Properties predicted by machine learning for real and hypothetical materials (not simulated directly):

indium-germanium-sulfur glass (19 at.% In, 23 at.% Ge and 58 at.% S) / ML-r2SCAN with HSE06's shift (remark: a learned potential made the glass; this method failed a lab check) / estimated E$_{Tauc}$ 1.7 eV
CdRh deposited on a-Al$_2$O$_3$ / ML-DFT (r2SCAN) (remark: a learned potential made the glass; this method failed a lab check) / WF_eff 4.0 eV
HfFeCo$_4$ (F$\bar{4}$3m) / ML-DFT (r2SCAN) / formation energy from the elements -0.2 eV/atom
ZrTiTl4O6 (P-1) / ML-r2SCAN+rVV10 / estimated band gap 1.8 eV